Surrogate-model predictions

surrogate HSE06 gives the Mn interstitial directly beside Ag occupying one Si site in c-Si a pair binding energy (Ag_Si(-1) + Mn_i(+1) → Ag_Si–Mn_i(0)) of 1.86 eV.
estimated HSE06 gives the N_O-Co_i complex in m-HfO2 (remark: shallow levels aren't counted) a distance of the 0/-1 level below the conduction band of 1.22 eV.
estimated HSE06 predicts that oxygen in place of one carbon atom beside chlorine substituting for silicon in 3C-SiC has a fixed-charge binding energy for Cl_Si(+1) + O_C(+2) → Cl_Si–O_C(+3) of 0.63 eV.
surrogate HSE06 gives Ti on the Zr site next to W at a Zr site in monoclinic ZrO2 a binding energy (positive if they attract) (Ti_Zr(+1) + W_Zr(+2) → Ti_Zr–W_Zr(+3)) of -0.04 eV.
ML-HSE06 predicts that the first-neighbour pair formed by one As atom in place of a host Al atom and a single Ti atom replacing Al in alpha-Al2O3 has a complex binding energy for total charge -3 of -0.18 eV.